Surrogate-model predictions

- α-quartz SiO2, As_Si-Fe_i complex: estimated HSE06 defect-pair binding energy for As_Si(+1) + Fe_i(+2) → As_Si–Fe_i(+3) -2.31 eV
- wurtzite ZnO [P63mc], Mo substituting for Zn next to Ge on the Zn sublattice: ML-HSE06 binding energy of the pair in charge state +2 -0.18 eV
- bixbyite In2O3 [Ia-3], Sc occupying one In site paired with one Hf atom in place of a host In atom at nearest-neighbour distance: ML-HSE06 binding energy (positive if they attract) (Hf_In(+1) + Sc_In(+1) → Hf_In–Sc_In(+2)) -0.15 eV
- β-Si3N4, nearest-neighbour configuration of Ca occupying one Si site and the H_i defect: ML-predicted HSE06 reaction energy gain for Ca_Si(-1) + H_i(+1) → Ca_Si–H_i(0) 1.81 eV
- monoclinic HfO2, P_O substitutional defect immediately neighbouring a single H interstitial: ML-predicted HSE06 reaction energy gain for P_O(+5) + H_i(+1) → P_O–H_i(+6) -0.64 eV
- ZB GaAs, Si_Ga-Cl_i complex: ML-estimated HSE06 binding energy for Si_Ga(+1) + Cl_i(-1) → Si_Ga–Cl_i(0) 0.62 eV
- bulk 2H-MoS2, Ag-on-Mo substitution with Mg substituting for Mo as its nearest neighbour: surrogate HSE06 binding energy of the neutral pair 1.15 eV
- silicon, Na_i-Na_i complex: ML-predicted HSE06 equilibrium binding energy at mid-gap -0.36 eV
- wurtzite AlN, 1NN complex of Sn occupying one Al site with S at a site normally held by N: estimated HSE06 binding energy when E_F lies at the conduction band's bottom 1 eV
- zinc-blende CdTe, K replacing a Cd atom next to a Cd vacancy: estimated HSE06 binding energy for E_F pinned at mid-gap 0.25 eV
- monoclinic ZrO2, Nb on Zr's site next to interstitial Ni: ML-HSE06 binding energy of the neutral pair 0.38 eV
- hexagonal La2O3, Cr_i defect next to S occupying one O site: estimated HSE06 binding energy with pair and constituents neutral 0.57 eV
- InGaZnO4 [P2/m], W-on-In substitution paired with Ti occupying one In site at nearest-neighbour distance, an ordered alloy: surrogate HSE06 binding energy at E_F = the valence band's top -0.61 eV
- Hf0.5Zr0.5O2 in hafnia's polar orthorhombic form, with Hf and Zr in alternate (001) planes, extra H atom between lattice sites next to substitutional Fe on the Hf site: ML-estimated HSE06 binding energy with the Fermi level at mid-gap 0.44 eV
- β-Ga2O3, extra Ga atom between lattice sites next to substitutional Mo on the Ga site: surrogate HSE06 complex binding energy, Mo_Ga(0) + Ga_i(+3) → Mo_Ga–Ga_i(+3) 0.61 eV
- diamond-cubic Ge [Fd-3m], As_Ge-Mn_i complex: ML-predicted HSE06 charge-conserving binding energy for As_Ge(+1) + Mn_i(+1) → As_Ge–Mn_i(+2) -0.15 eV
- wurtzite GaN [P63mc], single Sb atom replacing Ga in the first coordination shell of the N vacancy: ML-predicted HSE06 binding energy when E_F lies at the conduction band's bottom 2.55 eV
- cubic ZnS, C at an interstitial site next to the C-on-Zn substitution: ML-estimated HSE06 binding energy when E_F lies at the valence band's top 0.25 eV
- α-Al2O3, Sn_Al substitutional defect paired with one O atom in an interstitial position at nearest-neighbour distance: surrogate HSE06 complex binding energy, Sn_Al(-1) + O_i(-2) → Sn_Al–O_i(-3) 0.12 eV
- 3C-SiC, B_C-Li_Si pair: surrogate HSE06 binding energy (positive if they attract) (Fermi level at the conduction band's bottom) -0.46 eV
- bulk 2H-WS2, Ti_W substitution next to an extra, interstitial H atom: ML-estimated HSE06 binding energy (positive if they attract) (between neutral defects) 1.79 eV
- antiferrodistortive SrTiO3, complex of Y at a site normally held by Ti and interstitial Ni at nearest-neighbour separation: surrogate HSE06 binding energy in the neutral charge state 2.7 eV
- HfSiO4 [I41/amd], Be on Hf's site next to F on O's site: ML-HSE06 neutral-state association energy 6.26 eV
- diamond, Ti substituting for C paired with a vacancy on the C sublattice at nearest-neighbour distance: ML-estimated HSE06 neutral binding energy 7.36 eV
- zinc-blende GaSb [F-43m], As_Ga-Li_i pair: estimated HSE06 charge-neutral pair binding energy 0.28 eV
- zinc-blende ZnSe, O on the Se site next to a Ti_Zn substitution: ML-predicted HSE06 binding energy at E_F = the conduction band's bottom 0.36 eV
- fluorite CaF2, one Cl atom in place of a host F atom and the V_Ca defect side by side: ML-estimated HSE06 charge-conserving binding energy for Cl_F(+1) + v_Ca(0) → Cl_F–v_Ca(+1) 3.69 eV
- 2H-WSe2 [P63/mmc], Mo at a W site next to an extra, interstitial Be atom: ML-estimated HSE06 pair binding energy at total charge +2 -0.05 eV